# Predictions of a model fitted to DFT for real and hypothetical materials (not calculations)

With ML-r²SCAN, we obtain for Ba2SrZn3 [P4/mmm] a plasma frequency of 4.25 eV.